Estimated by a model fitted to DFT

P42/nmc ZrO2(001) on Fm-3m BaF2(111) | ML-r2SCAN+rVV10 | separation work 1.34 J/m²
R-3c NdAlO3(11-20) on P21/c Sr2B2O5(001) | ML-r2SCAN+rVV10 | separation work 1.39 J/m²